Approximate values: calculated results with some random noise added.

For Sn migration by the interstitial mechanism in YOF (R-3m, rhombohedral, charge +4) (remark: The r2SCAN search in the smaller supercell gave a path whose top lies 0.7 eV above this path's highest saddle in that same cell; In r2SCAN a form with the displaced host atom further from the guest, or the host further rearranged, lies up to 0.1 eV below the lowest compact form; In r2SCAN the search met a form with two or more host atoms on other elements' sites, 3.7 eV under the path's top; The r2SCAN search in 96 sites also met a path whose top is at only about 2.3 eV; The lowest form's or the saddle's largest moves, in the smaller cell and then in HSE06, add up to over 0.8 Å, so HSE06's value is less sure), the 2D migration barrier in the (0 0 1) plane expected from approximate r2SCAN meta-GGA is about 2.51 eV.
Approximate HSE06 hybrid DFT | C on O's site next to Ge on Zr's site in monoclinic ZrO2 (P21/c) | metastable transition level ε(2-/3-) measured down from the CBM | about 0.1 eV
What does approximate r2SCAN meta-GGA give for the impurity energy on the In sublattice in the first atomic plane of In0.5Ga0.5P, referenced to the principal interfacial site of a substitutional Si impurity (Ga or In site) at the In0.5Ga0.5P/GaAs(001) interface (at a coverage of 1.56 × 10¹⁴ atoms cm⁻²)? 0.0 eV.
The short answer is that the approximate HSE06 hybrid DFT transition level ε(2+/0) measured from the VBM for the (C_O + Sr_Hf) complex in monoclinic ZrHfO4 (Pc, ordered mixed crystal) (remark: the host may rearrange around C_O–Sr_Hf(+2)) is about 2.82 eV.
For InAlN (In content 25%)/InGaN (In content 6.25%), (0001) orientation, at the in-plane lattice constant of GaN, the barrier height for electrons going from In0.25Al0.75N to In0.0625Ga0.9375N expected from approximate HSE06 + spin-orbit coupling is -0.1 eV.
Evaluating the solute–vacancy binding energy E_b (E_b > 0 for attraction) for V_W-mediated Co_W diffusion in W with approximate r2SCAN meta-GGA gives 0.1 eV.
The approximate HSE06 hybrid DFT functional places the association energy (positive = bound) for neutral defects for the (In_Hf + V_O) complex in m-HfO2 at 4.07 eV.
Note on Al incorporated on Ge or Si sites at the boundary between the Si0.75Ge0.25 layer and the underlying Si(001) (at a coverage of 1.69 × 10¹⁴ atoms cm⁻²) (remark: the alloy is an ordered stand-in): E(solute at interface) − E(solute in bulk Si0.75Ge0.25) with approximate HSE06 hybrid DFT is 0.08 eV.
